Formula  Symmetry  Functional  Result
rhombohedral LaAl(BO3)2  R-3  ML-r2SCAN  ion-clamped dielectric constant (r²SCAN) 3.3
monoclinic Al2In2GeS5  P2  ML-r2SCAN  optical permittivity ε_opt 7.1
tetragonal Be2GeTe4  I-42m  ML-r²SCAN and r²SCAN+rVV10  optical permittivity ε_opt 9
monoclinic ordered Cs2Te0.5S2.5  C2/m  ML-r²SCAN and r²SCAN+rVV10  optical permittivity ε_opt 4.0
monoclinic Sc2GeS5  P2_1/c  ML-HSE06  optical permittivity ε_opt 6.4
triclinic MnIn2SeS3  P1  ML-r2SCAN  optical permittivity ε_opt 5.8
monoclinic Na5Hf2F13  C2/m  ML-r2SCAN  optical permittivity ε_opt 2.0
monoclinic Tl2PuO4  C2/m  ML-HSE06  optical permittivity ε_opt 5.4